{"formula": "tetragonal Co9Ga8Sn2", "sg": "P4/mmm", "xc": "ML-DFT-r2SCAN", "modulus of rigidity (G) [GPa]": 70}
{"formula": "rhombohedral La4Ir2Br", "sg": "R-3m", "xc": "ML-r2SCAN+rVV10", "modulus of rigidity (G) [GPa]": 15}
{"formula": "cubic Zn4In6O12Se", "sg": "I-43m", "xc": "ML-r2SCAN+rVV10", "modulus of rigidity (G) [GPa]": 37}
{"formula": "trigonal NaLu3VCuO8", "sg": "P3m1", "xc": "ML-r2SCAN+U", "modulus of rigidity (G) [GPa]": 41}
{"formula": "La4ZrS5", "sg": "P4/mmm", "xc": "ML-DFT-r2SCAN", "modulus of rigidity (G) [GPa]": 41}
{"formula": "C4H9RbO7", "sg": "P-1", "xc": "ML-r2SCAN+rVV10", "modulus of rigidity (G) [GPa]": 10}
{"formula": "orthorhombic Li3NiFeSc3O8", "sg": "C222", "xc": "ML-r2SCAN+U", "modulus of rigidity (G) [GPa]": 81}
{"formula": "orthorhombic Cs2Sn2S3", "sg": "Fmmm", "xc": "ML-r2SCAN+rVV10", "modulus of rigidity (G) [GPa]": 7}
{"formula": "tetragonal Co4IrAl5", "sg": "P4/mmm", "xc": "ML-DFT-r2SCAN", "modulus of rigidity (G) [GPa]": 133}
{"formula": "tetragonal Sr8P5Cl", "sg": "I-4", "xc": "ML-r2SCAN+rVV10", "modulus of rigidity (G) [GPa]": 26}
{"formula": "monoclinic Na(AsO3)2·2H2O", "sg": "P21/c", "xc": "ML-r2SCAN+rVV10", "modulus of rigidity (G) [GPa]": 20}
{"formula": "Yb4AgMgGa2", "sg": "P4/mmm", "xc": "ML-DFT-r2SCAN", "modulus of rigidity (G) [GPa]": 29}